Calculated results with some random noise added

Within approximate HSE06, substitutional Al on the Hf site and Si substituting for Hf on neighbouring sites in Hf0.5Zr0.5O2 in hafnia's polar orthorhombic form, with Hf and Zr in alternate (001) planes is found to have a binding energy, neutral complex from neutral partners of 1 eV.